Estimates, from a fitted model

For each compound: ML-estimated polycrystalline bulk modulus [GPa]; ML-estimated formation enthalpy [eV atom⁻¹]; ML-estimated volume per atom [Å³/atom]; ML-estimated Debye characteristic temperature [K]; ML-estimated thermal conductivity λ [W/(m K)]
Hg3Se (I-4) = 36.8 -0.09 25 100 4.1
YNi3B = 150 -0.50 12.5 410 24
RbNdSe0.2S1.8 = 42.3 -2.09 29 250 1.8
CaSc2WS7 = 48.0 -1.58 22 290 1.6
Pm2GaI3O12 = 64 -1.64 14.7 290 1.1
Cu0.96Zn0.96Ti1.04O4 (Fd-3m) = 164 -2.24 10.6 510 2.9
SrNi2B2Sb = 114 -0.44 14.8 370 26
Si5Cu3Ni4O17 = 139 -2.16 10.3 560 4.6
La3MgC = 45.6 -0.27 29 210 4.7
Co3RuO2 = 210 -0.74 10.5 400 14
Hf2Co12As0.04P6.96 = 204 -0.76 11.7 460 3.3
Sc0.946Fe3.934In7.6Ga0.4 = 90 -0.14 18.8 280 9
Rb2In9S11 = 29.9 -0.83 26 200 1.1
TlAlTe2 = 23.0 -0.52 31 150 0.61
Rb3N = 10.1 0.08 44 100 1.3
Sn0.9Sb0.1Au = 79 -0.14 22 150 26